Approximate values from a learned model for materials that may not exist.

Q: What does ML-DFT-r2SCAN give for a v_Rh (q = 0) center in tetragonal Heusler Rh2FeSn (Rh-rich growth conditions)?
A: The defect formation enthalpy ΔHf is 1.09 eV.

Task: estimate the ML-DFT-r2SCAN result for the (102) surface of ZnCd3Se4 [I-42m].
Answer: VBM depth below vacuum 5.97 eV

Q: What does ML-DFT-r2SCAN give for a v_Sr (q = 0) center in SrPdSb2 [Cmcm, no. 63] (Sr-rich growth conditions)?
A: The defect formation enthalpy ΔHf is 3.47 eV.

Q: What does ML-r²SCAN with HSE06's shift give for amorphous P19Ge13As23Se45 (remark: a learned potential made the glass; this method failed a lab check)?
A: The predicted optical band gap Eg from the Tauc plot is 1.33 eV.